Fm-3m NaCl(110) on F-43m ZnTe(110) / ML-r2SCAN+rVV10 (remark: this method failed a lab check) / work of separation per unit area: 0.4 J m⁻²
WMoS4 [Cmm2], (010) surface, from the bulk band edges / ML-r2SCAN+rVV10 / E_vac − E_VBM: 5.4 eV
Zr3AuN [Pm-3m], neutral V_N, nitrogen chemical potential at its upper limit / ML-r2SCAN+rVV10 / defect formation enthalpy ΔH_f: 4.6 eV
Y2Se3 (yttrium sesquiselenide) [P-3m1], (0001) surface / ML-r2SCAN+D4 / E_vac − E_VBM: 6.9 eV
amorphous Si0.73La0.22Ti0.05O1.89 / ML-r²SCAN (remark: a learned potential made the glass) / form. energy: -3.1 eV per atom
amorphous As55Te41Ni4 / ML-r²SCAN (remark: a learned potential made the glass) / static dielectric constant: 23
CaBiSb3TePt3 [Pm] / ML-r2SCAN+rVV10 / plasma frequency: 3.4 eV
SrPdO3 [P63], neutral V_Pd, palladium chemical potential at its upper limit / ML-r²SCAN / defect formation enthalpy ΔH_f: 4.6 eV
BN (100) [F-43m]/ZrMo2O8 (001) [C2/c] heterostructure / ML-r2SCAN+rVV10 with HSE06 band edges / valence band lineup (BN measured from ZrMo2O8): 2.0 eV
HfPdAg(0 0 1) surface [I4mm] / ML-r²SCAN / E_vac − E_F: 4.5 eV
ScAt3 [R-3] / ML-HSE / optical dielectric constant: 5.6
crystalline Au3TaN4 deposited on a-ZrO2, interfacial oxygen 7 nm⁻² / ML-r²SCAN (remark: a learned potential made the glass; this method failed a lab check) / metal gate effective work function: 5.1 eV
Ba9Ca4Se5S8 [Immm] / ML-r2SCAN+rVV10 / electron effective mass m*: 0.5 m₀
Er2Pt9Ga3 [C2/c], Ga–Pt exchange defect, charge: 0 / ML-r²SCAN / ΔE for site exchange of a nearby atom pair: 1.1 eV
Cu (001)/LiGaO2 (010) (β-NaFeO2 structure) / ML-r2SCAN+rVV10 with HSE06 band edges / Schottky barrier to the conduction band: 1.7 eV
amorphous Nb36Ni64 / ML-r²SCAN (remark: a learned potential made the glass; the modulus is about 15% above a fully relaxed glass's) / E: 136 GPa